# ML estimates for materials that may not exist (not simulated directly)

Calculations on the (0001) surface of Sr5I2O12 (P312) with ML-DFT-r2SCAN yield a VBM depth below vacuum of 4.43 eV.
With ML-HSE06 + spin-orbit coupling, we obtain for the ZnS0.3125Se0.5625Te0.125/GaSb interface, strained to Zn0.575Cd0.425Se (110) (remark: this method failed a lab check) a valence band offset ΔEv (positive if lower in GaSb) of -1.62 eV.